Estimates for ideal, clean interfaces

| Compound | Functional | Remark | Result |
|---|---|---|---|
| Ca (111) on BiOCl (001) | surrogate r²SCAN+rVV10 | this method failed a lab check: a work of adhesion's change between two substrates | ideal work of separation (W_sep) 0.8 J m-2 |
| Cu3Au (111) on polar orthorhombic hafnia-structured HfO2 (100) | surrogate r²SCAN+rVV10 | this method failed a lab check: a work of adhesion's change between two substrates | ideal work of separation (W_sep) 0.9 J m-2 |
| cubic FeCo (110)/orthorhombic NiSi (001) stack | surrogate r²SCAN+rVV10 | - | separation work 3.8 J m-2 |
| cubic Nb3Te (110)/tetragonal CoPt (100) stack | surrogate r²SCAN+rVV10 | - | separation work 4.8 J m-2 |
| Ga(010) on KTaO3(110) (cubic perovskite structure) | surrogate r²SCAN+rVV10 | this method failed a lab check: a work of adhesion's change between two substrates | ideal work of separation (W_sep) 0.8 J m-2 |
| monoclinic La2SiO5 (100)/monoclinic TaON (100) stack | surrogate r²SCAN+rVV10 | - | separation work 1.3 J m-2 |
| cubic Ca (110)/cubic LiBr (100) stack | surrogate r²SCAN+rVV10 | this method failed a lab check: work of separation | separation work 0.4 J m-2 |
| P6/mmm YbSi2(10-11) on Pm-3m LaPb3(110) | surrogate r²SCAN+rVV10 | - | separation work 1.2 J m-2 |
| tetragonal V5Si3 (100)/tetragonal ZnSb2O6 (100) stack | surrogate r²SCAN+rVV10 | this method failed a lab check: work of separation | separation work 4.3 J m-2 |
| orthorhombic Ni2Ge (100)/monoclinic Bi2In4S9 (001) stack | surrogate r²SCAN+rVV10 | this method failed a lab check: work of separation | separation work 1.3 J m-2 |
| P42/n Nb3Si(100) on C2/c BiVO4(010) | surrogate r²SCAN+rVV10 | this method failed a lab check: work of separation | separation work 2.7 J m-2 |